Surrogate-model predictions

{"formula": "θ-Al2O3", "case": "I occupying one O site next to substitutional Hf on the Al site", "xc": "estimated HSE06", "remark": "shallow levels aren't counted", "(+3/+2) level measured from the valence band maximum [eV]": 0.1}
{"formula": "HfSiO4", "sg": "I41/amd", "case": "Al substituting for Si paired with Cl substituting for O at nearest-neighbour distance", "xc": "ML-estimated HSE06", "remark": "shallow levels aren't counted", "transition level above valence band (+2/+1) [eV]": 0.3}
{"formula": "rutile TiO2", "sg": "P42/mnm", "case": "As_Ti-N_i complex", "xc": "ML-predicted HSE06", "remark": "shallow levels aren't counted", "+3/+2 ionization level above the VBM [eV]": 1.41}
{"formula": "hexagonal GaN", "case": "1NN complex of Sn substituting for Ga with a single Ta atom replacing Ga", "xc": "ML-HSE06", "remark": "shallow levels aren't counted", "location of ε(+3/+2) above the valence band edge [eV]": 2.03}
{"formula": "α-quartz SiO2", "case": "Y_Si-V_Si pair", "xc": "ML-predicted HSE06", "remark": "shallow levels aren't counted", "ε(-2/-3) referenced to the valence band edge [eV]": 6.2}
{"formula": "ferroelectric orthorhombic HfO2", "case": "nearest-neighbor pair of a Mn interstitial and an extra, interstitial Co atom", "xc": "estimated HSE06", "remark": "shallow levels aren't counted", "energy of the +4/+3 transition above the valence band top [eV]": 2.33}
{"formula": "bulk hexagonal BN", "case": "Mg_B-V_B pair", "xc": "estimated HSE06", "remark": "shallow levels aren't counted", "transition level above valence band (+1/0) [eV]": 1.07}
{"formula": "zinc-blende GaP", "case": "nearest-neighbor pair of I on the P site and Cd at a Ga site", "xc": "estimated HSE06", "remark": "shallow levels aren't counted", "location of ε(+1/-1) above the valence band edge [eV]": 2.21}